Surrogate-model predictions

surrogate HSE predicts that In on Hf's site next to interstitial vanadium (V, which isn't a vacancy) in monoclinic HfO2 (P21/c) has a pair binding energy (isolated defects minus complex) for E$_F$ = E$_v$ + E$_g$/2 of 0.84 eV.